Machine-learning estimates, not calculations

[ML-HSE06 hybrid DFT] zinc-blende Si0.5Ge0.5, F on the Ge site neighboring vanadium on the Ge site, ordered arrangement of the alloy atoms (remark: shallow levels aren't counted): charge-state transition level (0/+2) referenced to the VBM = 0.47 eV
[ML-estimated HSE06] zinc-blende CdTe, Cu_Cd-Se_Te pair (remark: shallow levels aren't counted): thermodynamic 0/-1 level above the valence band = 0.26 eV
[ML-HSE06] monoclinic HfO2 (P21/c), F_O-Mn_i pair (remark: shallow levels aren't counted): transition level for -1/-2 relative to the VBM = 5.42 eV
[ML-predicted HSE06] monoclinic Ga2O3, first-neighbour pair formed by the As-on-O substitution and substitutional C on the O site (remark: shallow levels aren't counted): location of ε(+3/+1) above the valence band edge = 2.34 eV